Approximate values: calculated results with some random noise added.

The approximate r2SCAN+rVV10 with HSE06 band edges number for the conduction band offset (MoO3 relative to CdP2) of orthorhombic MoO3(100) on an α-CdP2(100) substrate is about -0.76 eV.
Approximate r2SCAN meta-GGA upper limit on E_mig for 3D diffusion for vacancy-assisted diffusion of substitutional Be on Ga sites in β-gallium(III) oxide (net charge -4) (remark: The guest and the vacancy have formal charges of one sign, so they may repel, and be kept together only by the definition): about 2.1 eV.
Entry for migration of the S interstitial in polar orthorhombic hafnia (doubly negative): approximate r2SCAN meta-GGA upper bound on the migration barrier in the (0 1 0) plane = about 0.97 eV.
This section concerns hexagonal GaS(0001) on top of tetragonal KrF2(101), whose work of separation W_sep in approximate r2SCAN+rVV10 is 0.16 J/m2.
We report the approximate r2SCAN meta-GGA E_b(sol–vac) (attraction positive) for vacancy-assisted diffusion of substitutional Sn on Al sites in aluminum (Al) as 0.30 eV.
Next is orthorhombic LaOS(201) on a trigonal Te(10-10) substrate, where approximate r2SCAN+rVV10 with HSE06 band edges puts the valence band offset (LaOS relative to Te) at -0.4 eV.
At the approximate r2SCAN meta-GGA level, the (1+/0) CTL above the VBM for the complex formed by Si-site C and an O self-interstitial in quartz (silica) (P3221) is about 0.64 eV.
